Read every value below as a machine-learned estimate of what the stated method would give, not as a calculation or measurement. Some random noise has been added.

Density functional theory with ML-predicted r2SCAN puts the best-site segregation energy for an extra B atom between lattice sites in the interfacial region of V2C/Si(001) (remark: an idealized interface) at -3.9 eV.
The segregation energy (negative when the best interface site is more stable than a site inside the semiconductor) obtained with ML-predicted r2SCAN for a substitutional Ge atom at the interface between ScPt3 and Si(001) (remark: an idealized interface) is -0.1 eV.
The ML-predicted r2SCAN value of the bulk-to-interface segregation energy for Li at an interstitial site at the interface that SiGe(110) forms with LaZn (relaxed from COD 9008827) (remark: an idealized interface) is -0.3 eV.
Checked the ML-predicted r2SCAN energy of segregation (dopant at the optimal interface site minus dopant in the semiconductor) for a single As atom replacing Si at the boundary between SiGe(110) and a film of Cr (remark: an idealized interface) and got -0.95 eV.
Based on ML-predicted r2SCAN, the interfacial segregation energy (energy at the preferred interface site, taking the semiconductor interior as zero) for an interstitial Li atom at the interface of Si(001) with an overlayer of Mo (bcc) (remark: an idealized interface) is estimated at -0.6 eV.
Here the interface segregation energy for an interface between TiGe2 (C54) and Ge(111) containing one Mg atom in place of a host Ge atom (remark: an idealized interface) is given by ML-predicted r2SCAN as -1.5 eV.
System: the Cl_i defect at the interface of RhSi on SiGe(001) (remark: an idealized interface); functional: ML-predicted r2SCAN; dopant segregation energy (best interface site relative to the semiconductor interior, negative if the interface is preferred): -2.6 eV.
Estimated dopant segregation energy (positive if the dopant prefers the semiconductor interior to every interface site) for one In atom in place of a host Si atom at the junction of YH2 and Si(001) (remark: an idealized interface) (ML-predicted r2SCAN): -1.1 eV.
The segregation energy obtained with ML-predicted r2SCAN for As substituting for Si placed at the La-on-SiGe(001) interface (remark: an idealized interface) is -0.96 eV.
Within the ML-predicted r2SCAN approximation, the segregation energy for a single Ru interstitial sitting between the NbO (relaxed from COD 1010410) film and the Si(111) surface (remark: an idealized interface) takes the value -0.8 eV.
As for Cl at an interstitial site sitting between the LaOs2 (relaxed from COD 1537874) film and the Si(111) surface (remark: an idealized interface), the best-site segregation energy with ML-predicted r2SCAN comes out at -3.2 eV.
When interstitial C at the interface that Ge(110) forms with IrSn2 (remark: an idealized interface) is treated with ML-predicted r2SCAN, the minimum segregation energy (interface minus semiconductor interior, at the most favourable site) is -1.6 eV.
